Estimates for ideal, clean interfaces

compound	theory	remark	work of separation per unit area [J/m²]
TmOI(001) (P4/nmm) with a Ta(100) (Im-3m) overlayer	ML-predicted r2SCAN+rVV10	this method failed a lab check: work of separation	0.78
P-6m2 LiPd(0001) on P43212 ZnP2(001)	ML-predicted r2SCAN+rVV10	this method failed a lab check: work of separation	1.64
PrScO3(100) (Pnma) with a Co2MnSi(110) (Fm-3m) overlayer	ML-predicted r2SCAN+rVV10	this method failed a lab check: work of separation	1.78
Nb3Si(100) (P42/n) with a W(100) (Pm-3n) overlayer	ML-predicted r2SCAN+rVV10	-	5.82
SrHfO3(001) (Pnma) with a HfRu(100) (Pm-3m) overlayer	ML-predicted r2SCAN+rVV10	this method failed a lab check: work of separation	2.47
Ca4Bi2O(001) (I4/mmm) with a RuSi(100) (P213) overlayer	ML-predicted r2SCAN+rVV10	-	1.88
R-3m SrNiF6(11-20) on R-3c GaF3(0001)	ML-predicted r2SCAN+rVV10	-	0.36
I4/mmm Sr2TiO4(001) on I-42m Ag2ZnSnS4(001)	ML-predicted r2SCAN+rVV10	-	0.83
Zr3Te(100) (I-4) with a V3Sb(100) (Pm-3n) overlayer	ML-predicted r2SCAN+rVV10	-	3.25
BaTiO3(100) (P4mm) with a BaPd(111) (Cmcm) overlayer	ML-predicted r2SCAN+rVV10	this method failed a lab check: work of separation	1.58
YbIn(111) (Pm-3m) with a HfRu(111) (Pm-3m) overlayer	ML-predicted r2SCAN+rVV10	-	3.44
Imm2 Cu2SnTe3(010) on P63/mmc V2AlC(10-10)	ML-predicted r2SCAN+rVV10	-	1.1